Predictions of a model fitted to DFT for known or invented materials (not first-principles results):

ML-HSE run on LiAlW4Si7N16 (R-3m, rhombohedral) finished: estimated band gap = 2.62 eV
ML-HSE run on K4Y2Np2Nb4InTe16 (P-1, triclinic) finished: estimated band gap = 0.59 eV
ML-PBE0 run on BaSrTiCdO6 (F-43m, cubic) finished: estimated band gap = 1.03 eV
ML-HSE run on AcTh2TaO8 (Pmn21) finished: estimated band gap = 5.03 eV
ML-HSE run on CsHg3Bi (Cmcm) finished: estimated band gap = 0.00 eV
ML-HSE run on TmScF6 (Fm-3m) (remark: 4f levels left out) finished: estimated band gap = 9.48 eV
ML-HSE run on Sc3In9Sb4Se12 (P2221) finished: estimated band gap = 1.13 eV
ML-HSE run on Ca7GeN6 (Pbcn, orthorhombic) finished: estimated band gap = 2.87 eV
ML-DD-r2SCANH with spin-orbit coupling run on La4ZrTl2S3O7 (Cmc21, orthorhombic) finished: estimated band gap = 2.21 eV
ML-HSE run on C10H9N3O3 (P-1, triclinic) finished: estimated band gap = 2.98 eV
ML-HSE run on Rb3MnRu2O9 (P-3m1) finished: estimated band gap = 0.00 eV
ML-HSE run on Al2TaO4N (Pnma) finished: estimated band gap = 4.20 eV
ML-GW (G0W0 from r2SCAN) run on K3NdAs2S8 (C2/c, monoclinic) (remark: 4f levels left out) finished: estimated band gap = 3.64 eV
ML-HSE run on UO2(SO4) (P21/c, monoclinic) finished: estimated band gap = 4.24 eV
ML-HSE run on Li2GaGeO3N (P21, monoclinic) finished: estimated band gap = 4.63 eV
ML-HSE run on Ge2O3Se (P-62m) finished: estimated band gap = 3.15 eV